Machine-learning estimates, not calculations

BAs, Ge_B–V_B complex [0], zinc-blende by ML-r2SCAN -> activation energy for migration 3.89 eV
WS2, Ca_i, q = +2, bulk 2H by ML-r2SCAN -> activation energy for migration 1.28 eV
bixbyite In2O3, C_int carrying total charge -2 by estimated r2SCAN -> activation energy for migration 1.93 eV
GaAs, Zr_int with charge 0, zinc-blende by ML-HSE06 -> kinetic barrier to long-range diffusion 1.7 eV
Al2O3 in C2/m, diffusing Bi interstitials carrying total charge +5, θ-phase by surrogate r2SCAN -> migration barrier 2.43 eV
quartz-type GeO2, Br(O) diffusing via V(O), q = +3 by estimated r2SCAN -> migration barrier 2.73 eV
BeO, vacancy-mediated C_O (V_O partner) in the 0 charge state, wurtzite by estimated r2SCAN -> rate-limiting migration barrier 3.03 eV
Cu2O, Mn interstitial in the +2 charge state, cuprite by ML-estimated HSE06 -> diffusion barrier 0.53 eV
ZrO2 in P21/c, migration of interstitial Mo, monoclinic, charge +3 by surrogate r2SCAN -> rate-limiting migration barrier 2.44 eV
zinc-blende GaP, Ni in interstitial configuration carrying total charge +1 by ML-predicted HSE06 -> migration energy 0.41 eV
bulk 2H-WSe2, +1 state of Ti atom at an interstitial site by surrogate r2SCAN -> migration barrier 1.65 eV
ZnTe, interstitially diffusing La in the +3 charge state, zinc-blende by surrogate HSE06 -> hopping barrier for long-range diffusion 1.31 eV